Estimates for ideal, clean interfaces

La(001)/GaN(101̄0) interface by surrogate r2SCAN+rVV10 (remark: this method failed its lab check) -> W_sep 2.42 J/m²